Task: estimate the ML-r2SCAN meta-GGA result for ordered Ca1.5Sr0.5Ga (Cmmm, No. 65).
Answer: localised surface plasmon Q factor (−ε1/ε2) for 633 nm light 0.89